Surrogate-model predictions

ML-r2SCAN+rVV10 predicts that a Pm3̄m HoTl(110)/Pm3̄m TiRu(110) junction has an ideal work of separation of 3.14 J/m^2. ML-r2SCAN+rVV10 gives a Fm3̄m Co(100)/Fd3̄m Pd₁₃Te₃(100) junction an ideal work of separation of 3.28 J/m^2.